Within ML-r2SCAN+rVV10, BaSn₂Bi₃ (Pmmn) is found to have an elastic constant (C12) of 26 GPa.
Within ML-r²SCAN, Sr₅Th₃Ni₂Te₂ (Fdd2) is found to have an elastic constant (C12) of 22 GPa.
Within ML-r²SCAN, ZnIn₄Sn₅ (P4/mmm) is found to have an elastic constant (C12) of 46 GPa.
Within ML-r²SCAN, Ni₅Ga₂Sb (I4/mmm) is found to have an elastic constant (C12) of 125 GPa.
C₈H₄As₈ (P2₁) was studied in ML-r2SCAN+rVV10, where its elastic constant (C12) equals 13 GPa.
CaPd₄Si₃ (P4/mmm) was studied in ML-r²SCAN, where its elastic constant (C12) equals 88 GPa.
Within ML-r²SCAN, Dy₂CdGe₂ (P4/mbm) is found to have an elastic constant (C12) of 54 GPa.
Within ML-r2SCAN+U+rVV10, SrNiF₄ (Cmc2₁) is found to have an elastic constant (C12) of 48 GPa.